| crystal | theory | conduction offset (film less substrate) [eV] |
|---|---|---|
| Te (10-10) (P3_121) grown on Bi2O2Se (112) (I4/mmm) | ML-r²SCAN+rVV10 with HSE06 band edges | 0.25 |